Machine-learning estimates, not calculations

| Formula | Theory | Remark | Work of separation [J/m²] |
|---|---|---|---|
| P-31m Ta2N(10-10) on R-3c TeO3(01-12) | ML-estimated r2SCAN+rVV10 | this method failed a lab check: work of separation | 7.59 |
| Lu(0001) (P63/mmc)/LaCd(111) (Pm-3m) stack | ML-estimated r2SCAN+rVV10 | - | 2.05 |
| LaCu2(10-11) (P6/mmm)/Pt3Ge(112) (I4/mcm) stack | ML-estimated r2SCAN+rVV10 | - | 3.41 |
| WN(0001) (P-6m2)/ThTe(110) (Pm-3m) stack | ML-estimated r2SCAN+rVV10 | - | 4.15 |
| Tb(0001) (P63/mmc)/NbN(100) (Fm-3m) stack | ML-estimated r2SCAN+rVV10 | - | 2.91 |
| MnGa(001) (P4/mmm)/YB4(110) (P4/mbm) stack | ML-estimated r2SCAN+rVV10 | - | 3.65 |
| NbIr(101) (P4/mmm)/LaCuO2(01-12) (R-3m) stack | ML-estimated r2SCAN+rVV10 | this method failed a lab check: work of separation | 1.86 |
| C2/m PaOBr3(10-1) on Fm-3m BaO(100) | ML-estimated r2SCAN+rVV10 | - | 0.35 |